Estimates for ideal, clean interfaces

NbAs (001)/AgCl (100)
functional: ML-estimated r2SCAN+rVV10
remark: this method failed a lab check: work of separation
work of interfacial separation: 2 J m⁻²

Sr₃SiO (010)/KNdS₂ (0001)
functional: ML-estimated r2SCAN+rVV10
work of interfacial separation: 0.8 J m⁻²

film of Be (0001) on Y-terminated aluminium diboride-structured YB₂ (0001)
functional: ML-estimated r2SCAN+rVV10
remark: this method has passed no lab check, and failed one on pairs that react
work of separation (WoS): 2.8 J m⁻²

I4/mmm In(101) on P6/mmm YB2(10-10)
functional: ML-estimated r2SCAN+rVV10
work of interfacial separation: 2.5 J m⁻²

Pt₃Si (101̄)/Rh₂P (110)
functional: ML-estimated r2SCAN+rVV10
work of interfacial separation: 3 J m⁻²

W₅Si₃ (100)/LiZn (100)
functional: ML-estimated r2SCAN+rVV10
work of interfacial separation: 2.2 J m⁻²

rhombohedral GeTe (112̄0)/SiC (110) (F4̄3m)
functional: ML-estimated r2SCAN+rVV10
work of interfacial separation: 2 J m⁻²

BiOI (001)/CsBr (110)
functional: ML-estimated r2SCAN+rVV10
work of interfacial separation: 0.2 J m⁻²